Learned estimates of DFT results for known or invented materials (not first-principles results):

C₆H₈Cl₂N₄Te₂ (P2₁/c) was studied in ML-HSE06, where its predicted band gap equals 2.6 eV.
Within ML-r2SCAN, sodium metaphosphate (P1̄) is found to have a bulk modulus of 43 GPa.
Within ML-r2SCAN with HSE06 band edges, AlGaN₂ (0001̄) contacted by SrSi (remark: this method failed a lab check) is found to have an electron barrier of 2.3 eV.
amorphous Zr₀.₆₁Si₀.₃₉O₂ was studied in ML-r2SCAN with HSE06's shift (remark: a learned potential made the glass; this method failed a lab check), where its predicted Tauc gap equals 5.4 eV.